Values estimated by a neural network for possibly hypothetical materials

Crystal; Space group; Case; Functional; Total magnetic moment change ΔM [Bohr magnetons]
monoclinic S2O5; P2_1/c; V(S)^{0}, μ_S at the S-rich limit; ML-r2SCAN+rVV10; 0.14